Approximate values from a learned model for possibly hypothetical materials.

ML-DFT-r2SCAN run on Ru3Al [No. 225] finished: inverse volume compressibility = 270 GPa
ML-DFT-r2SCAN run on Sc3AgGa5 [No. 189] finished: inverse volume compressibility = 94 GPa
ML-r²SCAN+rVV10 run on Li2Pr3AgSe4S2 [No. 166] finished: inverse volume compressibility = 56 GPa
ML-DFT-r2SCAN run on CoPd5 [No. 65] finished: inverse volume compressibility = 180 GPa
ML-DFT-r2SCAN run on CaPt2InSn [P21/m] finished: inverse volume compressibility = 94 GPa
ML-r²SCAN+rVV10 run on NaFeSeS [No. 15] finished: inverse volume compressibility = 24 GPa
ML-DFT-r2SCAN run on Ag5As [No. 38] finished: inverse volume compressibility = 92 GPa
ML-DFT-r2SCAN run on MnAl3Ge [No. 1] finished: inverse volume compressibility = 78 GPa
ML-DFT-r2SCAN run on WC3 [No. 225] finished: inverse volume compressibility = 304 GPa
ML-DFT-r2SCAN run on LaPdIn2Ge [No. 107] finished: inverse volume compressibility = 80 GPa
ML-DFT-r2SCAN run on Al4NiAu3 [No. 47] finished: inverse volume compressibility = 137 GPa
ML-DFT-r2SCAN run on Cu3Ti2Ta2O12 [No. 12] finished: inverse volume compressibility = 230 GPa